Estimates, from a fitted model

For each compound: ML-estimated band gap E_g [eV]; ML-estimated ion-clamped dielectric constant; ML-estimated incompressibility [GPa]
BeAg2SiS4, 3.54, 5.6, 77
YB1.02Pr1.98O6, 5.14, 3.91, 148
Te3P0.8As1.2, 0.75, 40.3, 32.7
S0.02Se0.98, 1.93, 8.6, 14.3
Ga0.99In0.01P, 2.26, 9.1, 86
RbBiSeS (R-3m, #166), 1.13, 8.3, 38.3
Zn3Te0.94Se0.06O6, 3.49, 3.63, 142
DyZnTe2ClO6, 3.84, 3.83, 45.8
Ba2LaGaO5, 4.89, 3.89, 96
K0.8Rb0.2YS2, 3.95, 4.42, 46.0
In0.8Al0.2Ga3P4, 2.25, 8.9, 83
AgHS (P21/m, #11), 2.58, 5.4, 25.4
La0.25Y0.75AlO3 (Pnma, #62), 6.91, 3.91, 200
AgCuHgSiS4, 1.86, 6.8, 71
BaCe2MnTe5, 0.85, 9.6, 38.4
Sr0.999La0.001SnO3, 4.23, 3.84, 166
PrIn2AuO6 (Pnma), 2.19, 5.00, 151
TiSe0.75S1.25, 0.42, 15.2, 42.5
ScN0.85O0.15, 1.56, 7.4, 205
HfP2H2O6 (P-3m1, #164), 6.35, 2.84, 29.7
AsSeO2F5, 4.80, 2.36, 15.1
Cd1.58V0.0009Se0.4191, 0.42, 12.7, 45.2
LaMg3P3 (P63/mmc, #194), 1.16, 8.8, 59
La2NiHfO6, 3.34, 4.48, 163
NaCaN, 1.78, 4.71, 66
Be2AsO4F, 6.47, 2.53, 77
FeV2Se3O3, 0.76, 8.7, 37.7
KTiSbO5, 3.21, 3.65, 93
KCdCu2F7, 3.86, 2.28, 53
YbPrTe3, 0.79, 11.2, 50
LiAgSnZnS4 (I-4, #82), 2.22, 5.2, 48.6
Sr7Al2Bi3As3Se19, 1.25, 8.5, 38.5